# Surrogate-model predictions for real and hypothetical materials (not first-principles results)

[an ML model of a learned potential] Ge₂₄Sb₂₂Te₅₄ glass (at.%): density (d) = 5.74 g/cm3
[an ML model of a learned potential] Si₀.₈₅Mg₀.₁₂Y₀.₀₃O₀.₉₅N₀.₆₁ glass: density (d) = 2.75 g/cm3
[an ML model of a learned potential] Ga₂₈Sb₁₃S₅₉ glass (at.%): density (d) = 3.64 g/cm3
[an ML model of a learned potential] Ge₃₉Te₄₁Se₂₀ glass (at.%): density (d) = 4.99 g/cm3
[an ML model of a learned potential] La₀.₆₃Si₀.₃₇O₁.₀₃N₀.₄₄ glass: density (d) = 5.28 g/cm3
[an ML model of a learned potential] Si₁₇As₃₆Te₈Se₃₉ glass (at.%): density (d) = 3.84 g/cm3
[an ML model of a learned potential] Ga₁₂Ge₁₀As₂₅Te₁₃Se₄₀ glass (at.%): density (d) = 4.64 g/cm3
[an ML model of a learned potential] Si₀.₈Mg₀.₁₄Sc₀.₀₆O₁.₇N₀.₀₉ glass: density (d) = 2.41 g/cm3
[an ML model of a learned potential] SiO₂–MgO–SrO glass (85 mol% SiO₂, 8 mol% MgO, 7 mol% SrO): density (d) = 2.40 g/cm3
[an ML model of a learned potential] Ge₁₆Si₂₅As₂₇Se₃₂ glass (at.%): density (d) = 3.99 g/cm3
[an ML model of a learned potential] Ge₁₇Sb₁₈Se₆₅ glass (at.%): density (d) = 4.51 g/cm3
[an ML model of a learned potential] Si₀.₆₆Al₀.₂₂Y₀.₁₂O₁.₆₇N₀.₁₁ glass: density (d) = 2.73 g/cm3
[an ML model of a learned potential] Ge₃₁Si₁₁As₁₆Se₄₂ glass (at.%): density (d) = 4.27 g/cm3
[an ML model of a learned potential] La₂O₃–Sc₂O₃ glass (55 mol% La₂O₃, 45 mol% Sc₂O₃): density (d) = 5.14 g/cm3
[an ML model of a learned potential] amorphous Ta47Si41Y12 oxide: density (d) = 4.94 g/cm3
[an ML model of a learned potential] Ge₃₅Si₇Se₅₈ glass (at.%): density (d) = 4.27 g/cm3
[an ML model of a learned potential] Ge₅As₁₇Te₅₇S₂₁ glass (at.%): density (d) = 4.90 g/cm3
[an ML model of a learned potential] As₂₉Sb₉Se₅₇S₅ glass (at.%): density (d) = 4.37 g/cm3
[an ML model of a learned potential] Ge₈Si₃₁S₆₁ glass (at.%): density (d) = 1.85 g/cm3
[an ML model of a learned potential] amorphous Si54Al30Ti16 oxynitride with 17% N: density (d) = 2.70 g/cm3
[an ML model of a learned potential] ScO₀.₈N₀.₄₇ glass: density (d) = 3.92 g/cm3
[an ML model of a learned potential] Ga₄₁Si₁₁As₅Se₁₁S₃₂ glass (at.%): density (d) = 3.72 g/cm3
[an ML model of a learned potential] amorphous La41Al41Si18 oxide: density (d) = 4.42 g/cm3
[an ML model of a learned potential] amorphous Al67Mg24Ti9 oxide: density (d) = 2.98 g/cm3
[an ML model of a learned potential] Ge₁₄As₂₉Te₄₆Se₁₁ glass (at.%): density (d) = 5.04 g/cm3
[an ML model of a learned potential] amorphous Si71Sc21Ti8 oxide: density (d) = 2.47 g/cm3
[an ML model of a learned potential] amorphous Si48Sr35Ta17 oxynitride with 35% N: density (d) = 4.43 g/cm3
[an ML model of a learned potential] amorphous Si48Ti43Y9 oxynitride with 5% N: density (d) = 3.25 g/cm3
[an ML model of a learned potential] amorphous Ga74Al26 oxynitride with 38% N: density (d) = 4.07 g/cm3
[an ML model of a learned potential] amorphous Si52La36Ti12 oxide: density (d) = 4.04 g/cm3
[an ML model of a learned potential] Mg₈Ge₂₃Te₄₈Se₂₁ glass (at.%): density (d) = 4.87 g/cm3
[an ML model of a learned potential] Si₀.₅₁Ta₀.₃₆Al₀.₁₃O₁.₁₉N₀.₆₁ glass: density (d) = 4.73 g/cm3